# Predictions of a model fitted to DFT (not calculations)

With ML-r2SCAN, we obtain for Sc3Ru4Zn in R-3m a shear modulus of 57 GPa. Calculations on monoclinic CoAu2O5 in C2 with ML-r2SCAN yield a formation energy of -0.34 eV per atom. Calculations on tetragonal DyPdSb2 in P4/nmm with ML-r2SCAN (remark: 4f levels left out) yield an estimated band gap of 0.00 eV. Calculations on O vacancy hopping in monoclinic NaTa2Mo2O8 in Pm (path: the easiest) with ML-r2SCAN on a learned potential's paths yield a migration barrier of 1.24 eV.